Machine-learning estimates, not calculations

Crystal; System; Functional; Migration barrier [eV]
4H-silicon carbide; niobium diffusing interstitially, q=+1; ML-r2SCAN; 2.88
hexagonal lanthana; lutetium diffusing interstitially, q=+1; surrogate r2SCAN; 1.22